Compound, Symmetry, System, Method, Predicted surface band gap [eV]
orthorhombic Ba₄Mn₃O₁₀, Cmce, (010) face, ML-r²SCAN+U, 2.4
rhombohedral Al₂B₂BaO₇, R-3c, (0001) face, ML-r2SCAN meta-GGA, 3.9
LuYbO3, R-3, (01-12) surface, ML-r²SCAN+U, 0.9
CrTaO4, C2/m, (010) surface, ML-r²SCAN+U, 2.2
tetragonal CsF₂H, I4/mcm, (100) face, ML-r2SCAN meta-GGA, 7.0
orthorhombic O₄Sr₂Zr, Pbam, (010) face, ML-r2SCAN meta-GGA, 3.3
tetragonal Cu₂O₂Y, I4₁/amd, (114) face, ML-r2SCAN meta-GGA, 0.7
cubic BeSe, F-43m, (110) face, ML-r2SCAN meta-GGA, 2.9
tetragonal Ba₃F₂Fe₂O₅, I4/mmm, (105) face, ML-r2SCAN meta-GGA, 2.0
cubic CaO, Fm-3m, (110) face, ML-r2SCAN meta-GGA, 2.8
rhombohedral CdSe, R3m, (11-20) face, ML-r2SCAN meta-GGA, 1.0
orthorhombic AgO₃SnY, Cmcm, (130) face, ML-r2SCAN meta-GGA, 1.7
Pb2Ta6O15(TeO3)2, C2/m, (20-1) surface, ML-r2SCAN meta-GGA, 2.8
tetragonal Fe₂GeS₄Zn, I-42m, (213) face, ML-r2SCAN meta-GGA, 0.3
orthorhombic GaH₄K, Cmcm, (010) face, ML-r2SCAN meta-GGA, 5.4
monoclinic BaCl₃Cu, P2₁/c, (100) face, ML-r²SCAN+rVV10, 3.0